Calculated results with some random noise added

germanium, Ga occupying one Ge site and the Sn_Ge substitutional defect side by side; approximate HSE06; binding energy (positive if they attract) (Fermi level at the conduction band's bottom): 0.13 eV
monoclinic HfO2 (P21/c), complex of niobium replacing a hafnium atom and substitutional strontium on the hafnium sublattice; approximate HSE06 (remark: the host may rearrange around Sr_Hf(0)); E_B (neutral): 2.62 eV
GaAs (F-43m), interstitial Zn atom [+2], zinc-blende; approximate r2SCAN; kinetic barrier to long-range diffusion (in all three dimensions): 0.64 eV
4H-SiC, interstitial B in the +3 charge state; approximate r2SCAN; energy barrier for diffusion (excluding formation) (within the (0 0 1) plane): 1.61 eV